{"compound": "CsK₂LaF₆", "space_group": "C2/m", "method": "ML-r2SCAN + spin-orbit coupling", "valence spin splitting [meV]": 0.0}
{"compound": "Pd₃Ta₂Cu₃", "space_group": "Pmmm", "method": "ML-r2SCAN meta-GGA", "states at the Fermi level [per eV per atom]": 0.60}